Estimates, from a fitted model

For each compound: ML-estimated highest optical phonon frequency [cm-1]; ML-estimated microhardness [GPa]
Ni2Ga3Mg4Cs3O12: 780 6.4
LuAs0.25P0.75O4: 1075 7.6
Bi2HgZr3S10: 369 2.09
SrSeS4: 452 1.31
Ga6V5: 313 5.4
CrAg3AsAu3S10: 451 1.52
Gd2S0.25Se0.75O2 (P-3m1): 478 5.7
Ho0.59Ga0.41As: 233 4.97
Ni6SeO8: 680 7.7
ZnS0.4O0.6: 509 3.48
LaLi2O3: 649 4.66
Hf0.81Zr0.19SiO4: 1027 18.0
Tl7BSeO8: 982 1.33
Gd8Te: 125 1.25
NaBaAs (P-62m): 179 2.52
Sn7BaP10: 346 3.73
Cu3SbO4F3: 810 4.85
CsZnC2: 1725 2.90
ZrNBr0.99Cl0.01: 627 5.1
CuBrO2: 715 2.53
O0.9S0.1: 1763 1.00
NaPSi2O6: 1243 7.3
Ru2ZnO4: 654 10.3
GdSi2 (R-3m): 412 4.41
Li2S2: 518 1.41
Na7SbO6: 583 2.35
P6PbO11: 1276 4.53
AgLaN2: 632 4.92
Gd0.78Yb0.1Er0.019Ho0.001Sc0.1VO4: 908 6.3
VO12: 1448 1.63
KS8: 516 0.79
MoSr3S6: 458 2.53